Estimated by a model fitted to DFT

At the estimated HSE06 level, Re on Al's site next to Zr on Al's site in α-Al2O3 [R-3c] (remark: shallow levels aren't counted) shows a (5+/4+) transition level above the valence band of 0.2 eV. At the estimated HSE06 level, the (Ru_Si + Fe_i) complex in Si-I (remark: shallow levels aren't counted) shows a (2+/+) double donor level above the valence band of 0.45 eV. At the ML-predicted HSE06 level, the (Al_Ti + C_i) complex in rutile (TiO2) (remark: shallow levels aren't counted) shows a (3+/+) transition level above the valence band of 2.29 eV. According to surrogate HSE06, the (O_N + Be_i) complex in wurtzite GaN [P6_3mc] has a pairing energy (positive = bound) for (O_N-Be_i)••• formed from O_N• + Be_i•• of -1.23 eV. At the ML-predicted r2SCAN level, Au migration by the vacancy mechanism in SiC [P63mc] (4H, on Si's site, paired with a vacancy of Si, charge +1) shows a migration barrier of 4.16 eV. According to ML-estimated HSE06, the (C_Hf + Lu_Hf) complex in ferroelectric orthorhombic HfO2 has a pairing energy (positive = bound) for (C_Hf-Lu_Hf)′ formed from C_Hf× + Lu_Hf′ of 0.41 eV. According to ML-predicted HSE06, interstitial Ta diffusion in monoclinic ZrO2 [P2_1/c] (triply positive) has a migration barrier of 2.47 eV. According to estimated HSE06, the (Sr_Si + Va_N) complex in beta-Si3N4 (remark: shallow levels aren't counted) has a (+/-) transition level above the valence band of 1.68 eV. At the ML-HSE06 level, Mo on In's site next to interstitial Li in zinc-blende InP [F-43m] shows a pairing energy (positive = bound) for (Mo_In-Li_i)•• formed from Mo_In• + Li_i• of -0.16 eV. At the ML-estimated HSE06 level, the (Cu_i + F_i) complex in quartz (SiO2) [P3_221] (remark: shallow levels aren't counted) shows a (0/2-) transition level above the valence band of 6.74 eV. According to surrogate HSE06, the (N_Si + O_i) complex in zinc-blende Si0.5Ge0.5 (ordered arrangement of the alloy atoms) (remark: shallow levels aren't counted) has a (0/-) acceptor level above the valence band of 0.63 eV. At the ML-estimated HSE06 level, the (N_B + P_B) complex in hexagonal BN (remark: shallow levels aren't counted) shows a (2+/+) double donor level above the valence band of 2.39 eV.